Learned estimates of DFT results for possibly hypothetical materials.

ML-r2SCAN with HSE06 band edges run on Sr2NbN3 [C2/c], Li on Sr's site, in the growth that favours it most (remark: further charges may be stable) finished: ΔE_f(q = 0) with the Fermi energy at the VBM = 2.3 eV
ML-r2SCAN+rVV10 with HSE06 band edges run on ZnAl₂TeSe₃ [P2₁], substitutional titanium impurity at the aluminum site, optimal growth conditions for forming the defect (remark: further charges may be stable) finished: ΔE_f(q = 0) with the Fermi energy at the VBM = 1.0 eV
ML-r2SCAN with HSE06 band edges run on Ca₂TiO₄ [Pnma], interstitial oxygen, optimal growth conditions for forming the defect (remark: further charges may be stable) finished: ΔE_f(q = 0) with the Fermi energy at the VBM = 2.1 eV
ML-r2SCAN with HSE06 band edges run on Sc2Se3 [Fddd], Br on Se's site, in the growth that favours it most (remark: further charges may be stable) finished: ΔE_f(q = 0) with the Fermi energy at the VBM = 0.4 eV
ML-r2SCAN with HSE06 band edges run on ordered Zn₀.₇₅Cd₀.₂₅S [I-42m], substitutional aluminum impurity at the zinc site, optimal growth conditions for forming the defect (remark: further charges may be stable) finished: ΔE_f(q = 0) with the Fermi energy at the VBM = 1.0 eV
ML-r2SCAN with HSE06 band edges run on Mg4Nb2O9 [P21/c], Nb vacancy, in the growth that favours it most (remark: further charges may be stable) finished: ΔE_f(q = 0) with the Fermi energy at the VBM = 6.4 eV
ML-r2SCAN+rVV10 with HSE06 band edges run on MgBe₃Te₄ [I-42m], vacancy on the tellurium sublattice, optimal growth conditions for forming the defect (remark: further charges may be stable) finished: ΔE_f(q = 0) with the Fermi energy at the VBM = 3.1 eV
ML-r2SCAN+rVV10 with HSE06 band edges run on SrLaAsSe [R3m], substitutional neodymium impurity at the lanthanum site, optimal growth conditions for forming the defect (remark: further charges may be stable) finished: ΔE_f(q = 0) with the Fermi energy at the VBM = 0.2 eV